Surrogate-model predictions

We ran ML-predicted HSE06 on P on C's site next to a vacancy of C in zinc-blende SiC (remark: shallow levels aren't counted) and found that its +1/0 level, VBM-referenced is 2.09 eV.